# Output of a DFT surrogate for possibly hypothetical materials

Q: What does ML-r2SCAN give for YPt<sub>5</sub>Si<sub>2</sub> [No. 71]?
A: The formation energy per atom is -0.97 eV/atom.

Q: What does ML-r2SCAN give for ScPdB [No. 47]?
A: The formation energy per atom is -0.75 eV/atom.

Task: estimate the ML-r2SCAN+rVV10 result for PrBiO<sub>3</sub> [No. 161].
Answer: formation energy per atom -2.47 eV/atom

Q: What does ML-r2SCAN give for TlSc(BO<sub>3</sub>)<sub>2</sub> [No. 148]?
A: The formation energy per atom is -2.51 eV/atom.